# Approximate values from a learned model for known or invented materials

monoclinic FeCuW₂O₈ in P2/c was studied in ML-r²SCAN, where its r2SCAN-calculated ε_inf equals 8.02.
Within ML-r²SCAN, amorphous silicon magnesium oxynitride (Mg/(Si+Mg) = 0.46, N/(N+O) = 0.41) (remark: a learned potential made the glass) is found to have a static dielectric constant ε0 of 8.8.